Predictions of a model fitted to DFT for known or invented materials (not calculations).

ML-r2SCAN+U predicts that In2CoSbO7 (space group Imma) has an estimated gap slope with log volume of -4.08 eV. ML-r2SCAN+rVV10 gives Ba3GeI2 (space group Fddd) an estimated gap slope with log volume of 1.78 eV. ML-r2SCAN gives Ca2AlSbO6 (space group P2_1/c) an estimated gap slope with log volume of -10.95 eV. ML-r2SCAN gives KNaAg2S2O8 (space group P-62c) an estimated gap slope with log volume of -1.17 eV. ML-r2SCAN+rVV10 predicts that Lu2Cd5Cu2TeSe8 (space group P-1) has an estimated gap slope with log volume of -2.51 eV. ML-r2SCAN+rVV10 predicts that ordered Hf0.5Zr0.5S3 (space group Pm) has an estimated gap slope with log volume of 1.13 eV. ML-r2SCAN gives indium arsenate (InAsO4) (space group I4_1/amd) an estimated gap slope with log volume of -8.39 eV. ML-r2SCAN+rVV10 predicts that Sr2Cu2HfSe5 (space group C2/m) has an estimated gap slope with log volume of 2.22 eV.